Estimates for ideal, clean interfaces

According to estimated r²SCAN+rVV10, HfSi (210) (FeB structure) with a Rh (111) overlayer (remark: this method has passed no lab check, and failed one on pairs that react) has a work of separation of 4.6 J/m^2.